Neural-network predictions for materials that may not exist.

ML-r²SCAN+rVV10 run on BaAg2SiS4(001) (I-42m) finished: VBM depth below vacuum = 5.3 eV
ML-r²SCAN run on Hg solute in W at 650 K finished: free energy of solute segregation to grain boundaries = -1.8 eV
ML-r²SCAN+rVV10 run on Pu6Te2Se (Pnma), (100) surface finished: surface energy per unit area = 1.0 J m⁻²
ML-r²SCAN+rVV10 with HSE06 band edges run on Ibam SiSe2(010) on Pbcn CaNb2O6(010) finished: VBO (SiSe2 − CaNb2O6) = 1.9 eV
ML-r²SCAN+rVV10 run on melt-quenched amorphous SiHfBaOx (Si:Hf:Ba = 70:25:5) (remark: a learned potential made the glass) finished: density ρ = 3.9 g/cm^3
ML-r²SCAN+rVV10 run on single-layer TiS3 supported on NiSi2(110) finished: work per unit area to rigidly separate the interface = 0.6 J m⁻²
ML-r²SCAN run on LaGa11(112) (I41/amd) finished: work function φ = 4.1 eV
ML-r²SCAN run on RePt (P-3m1) finished: formation energy from the elements = 0.0 eV atom⁻¹
ML-r²SCAN+rVV10 run on orthorhombic MoO3(100) with an orthorhombic CaBr2(110) overlayer (remark: this method failed a lab check) finished: interface separation energy = 0.2 J m⁻²
ML-r²SCAN with HSE06's shift run on melt-quenched amorphous LaSiAlOx (La:Si:Al = 38:33:29) (remark: a learned potential made the glass; this method failed a lab check) finished: predicted optical gap E_opt from Tauc extrapolation = 6.3 eV
ML-r²SCAN with HSE06 band edges run on TiGa3 on top of AlSb(001) (remark: this method failed a lab check) finished: n-type SBH = 1.0 eV
ML-r²SCAN run on Li31MnO8SeH15 (P4mm) finished: bulk modulus B0 = 53 GPa
ML-r²SCAN run on AlZn2GaFe4 (Cmmm) finished: bulk modulus B0 = 134 GPa
ML-r²SCAN with HSE06 band edges run on Ra3AlN3 (Pnma), Al(N) defect (remark: further charges may be stable) finished: ε(0/-) − Ev = 1.3 eV
ML-r²SCAN run on Na4SnSi2Se6 (C2) finished: isotope-pure κph at T = 300 K, averaged over directions (BTE, r2SCAN) = 0.6 W m⁻¹ K⁻¹
ML-r²SCAN run on Ca2Pt2AlSn3 (Cm) finished: formation energy from the elements = -0.8 eV atom⁻¹